# ML estimates for real and hypothetical materials (not calculations)

ML-r2SCAN+rVV10 run on arsenic (P3_121, no. 152), at T = 300 K finished: median phonon scattering time for heat-carrying modes = 22.5 ps
ML-DFT-r2SCAN run on HgAg2GeTeS3 (Cm, no. 8), at T = 300 K finished: median phonon scattering time for heat-carrying modes = 3.61 ps
ML-DFT-r2SCAN run on Ba8Sn4GePb3O24 (C2), at 300 K finished: median phonon scattering time for heat-carrying modes = 5.8 ps
ML-DFT-r2SCAN run on Mg6Ge2Si (Immm, no. 71), at T = 300 K finished: median phonon scattering time for heat-carrying modes = 8.6 ps
ML-r2SCAN+rVV10 run on BaAu2GeTeS3 (P1), at 300 K finished: median phonon scattering time for heat-carrying modes = 9.2 ps
ML-DFT-r2SCAN run on Cd2Ba2P2O (I4/mmm, no. 139), at T = 300 K finished: median phonon scattering time for heat-carrying modes = 15.5 ps
ML-r2SCAN+rVV10 run on SnSi2O5 (P-1, no. 2), at T = 300 K finished: median phonon scattering time for heat-carrying modes = 4.3 ps
ML-DFT-r2SCAN run on Mo2PrCsO8 (Pbam, no. 55), at T = 300 K finished: median phonon scattering time for heat-carrying modes = 2.57 ps
ML-r2SCAN+rVV10 run on Sr5Sb2O2 (P4/mmm), at 300 K finished: median phonon scattering time for heat-carrying modes = 6.7 ps
ML-DFT-r2SCAN run on HfGaLaO6 (P-31c, no. 163), at T = 300 K finished: median phonon scattering time for heat-carrying modes = 6.5 ps
ML-r2SCAN+rVV10 run on MgBr2 (Pnnm), at 300 K finished: median phonon scattering time for heat-carrying modes = 5.8 ps
ML-DFT-r2SCAN run on okayamalite (Ca2SiB2O7), at T = 300 K finished: median phonon scattering time for heat-carrying modes = 9.4 ps
ML-DFT-r2SCAN run on Sr2SiSe4 (I-42m, no. 121), at T = 300 K finished: median phonon scattering time for heat-carrying modes = 2.69 ps
ML-r2SCAN+U run on InMnAgF6 (P-31c, no. 163), at T = 300 K finished: median phonon scattering time for heat-carrying modes = 3.25 ps
ML-r2SCAN+rVV10 run on Mg2Sn2AsP3 (C2), at 300 K finished: median phonon scattering time for heat-carrying modes = 83 ps
ML-DFT-r2SCAN run on lithium hexafluoroarsenate (R-3, no. 148), at T = 300 K finished: median phonon scattering time for heat-carrying modes = 3.57 ps
ML-DFT-r2SCAN run on Gd3NiSnS7 (P63), at 300 K finished: median phonon scattering time for heat-carrying modes = 9.1 ps
ML-DFT-r2SCAN run on germanium monoxide (P-6m2, no. 187), at T = 300 K finished: median phonon scattering time for heat-carrying modes = 12.0 ps
ML-DFT-r2SCAN run on K3InS3 (P21/c), at 300 K finished: median phonon scattering time for heat-carrying modes = 3.92 ps
ML-DFT-r2SCAN run on Ir3Ba5O15Cl (P6_3cm, no. 185), at T = 300 K finished: median phonon scattering time for heat-carrying modes = 7.6 ps
ML-r2SCAN+U run on HgNi3Y4Ge4O18 (C2/c, no. 15), at T = 300 K finished: median phonon scattering time for heat-carrying modes = 8.5 ps
ML-DFT-r2SCAN run on PbMgO3 (Pnma, no. 62), at T = 300 K finished: median phonon scattering time for heat-carrying modes = 11.8 ps
ML-DFT-r2SCAN run on NaScF4 (I41/a), at 300 K finished: median phonon scattering time for heat-carrying modes = 1.26 ps
ML-DFT-r2SCAN run on PbRhIn2MnMg4O14 (Fdd2, no. 43), at T = 300 K finished: median phonon scattering time for heat-carrying modes = 16.0 ps